These calculated values have been blurred a little, so none is exact.

The approximate r²SCAN (VASP, relaxed, k points: 4) functional places the energy of segregation from the bulk for Ga for Si in plane 3 (site 1, with 3 Ge and 1 Si as neighbours) at a contact of amorphous Ti0.50(Si,Ge)0.50 on Si0.5Ge0.5, sample 17 at about -0.19 eV.
Based on approximate hybrid DFT (HSE06), the conduction band discontinuity ΔE_c (positive if higher in Ge) for the Ge/Si(110) heterojunction is estimated at about -0.06 eV.
For reference, the approximate hybrid DFT (HSE06) migration barrier in all three dimensions for diffusion of interstitial H in gallium arsenide GaAs (singly positive) is 0.40 eV.
As for the V_Al–Hf_Al complex in aluminum nitride AlN (remark: v_Al can rearrange into a lower defect), the complex binding energy (positive if bound) for (Hf_Al-V_Al)^+1 formed from Hf_Al^+1 + V_Al^0 with approximate DFT (r2SCAN) comes out at 0.37 eV.
Based on approximate dielectric-dependent hybrid+SOC, the conduction band discontinuity ΔE_c (positive if higher in β-Ga2O3) for β-AlGaO3/β-Ga2O3, strained to β-Ga2O3 (010) is estimated at -0.87 eV.
